These calculated values have been blurred a little, so none is exact

approximate HSE06 predicts that N on O's site next to W on In's site in InGaZnO4 [P2/m] (an ordered alloy) has an energy of the +2/+1 transition below the conduction band bottom of 0.52 eV.